cubic Ca$_{3}$BiN(110) with a δ-Ni$_{2}$Si(101) overlayer | ML-r²SCAN+rVV10 with HSE06 band edges (remark: this method failed a lab check) | Schottky barrier Φ$_{n}$: 0.92 eV
orthorhombic Sr$_{3}$GeO(010) with a bcc Cr(100) overlayer | ML-r²SCAN+rVV10 with HSE06 band edges (remark: this method failed a lab check) | Schottky barrier Φ$_{n}$: 0.76 eV
orthorhombic SrBi$_{2}$Ta$_{2}$O$_{9}$(110) with a fcc Au(111) overlayer | ML-r²SCAN+rVV10 with HSE06 band edges (remark: this method failed a lab check) | Schottky barrier Φ$_{n}$: 1.04 eV
grossite CaAl$_{4}$O$_{7}$(110) with a L10 NbIr(101) overlayer | ML-r²SCAN+rVV10 with HSE06 band edges (remark: this method failed a lab check) | Schottky barrier Φ$_{n}$: 1.76 eV
rhombohedral RbNdSe$_{2}$(10$\bar{1}$4) with a rutile IrO$_{2}$(110) overlayer | ML-r²SCAN+rVV10 with HSE06 band edges (remark: this method failed a lab check; 4f levels left out) | Schottky barrier Φ$_{n}$: 1.57 eV
Im-3m Fe(100) on R-3m AgScO2(01-12) | ML-r²SCAN+rVV10 with HSE06 band edges (remark: this method failed a lab check) | Schottky barrier Φ$_{n}$: 1.05 eV
chalcopyrite ZnSnSb$_{2}$(100) with a tetragonal TaO$_{2}$(100) overlayer | ML-r²SCAN+rVV10 with HSE06 band edges (remark: this method failed a lab check) | Schottky barrier Φ$_{n}$: 0.36 eV
Im-3m Cs(100) on F-43m BeS(110) | ML-r²SCAN+rVV10 with HSE06 band edges (remark: this method failed a lab check) | Schottky barrier Φ$_{n}$: 0.39 eV